Machine-learning estimates, not calculations

crystal  space group  system  method  remark  result
zinc blende silicon carbide  -  Be–In defect pair (BeSi–InSi)  ML-predicted HSE  -  binding energy of the complex for (Be_Si-In_Si)⁻² from Be_Si⁻¹ + In_Si⁻¹ (positive = bound) -0.21 eV
monoclinic hafnium oxide  P2_1/c  Mg–Cr defect pair (Mg_Hf–Cr_i)  estimated HSE  shallow levels aren't counted  (−1/−2) charge transition level above the VBM 4.42 eV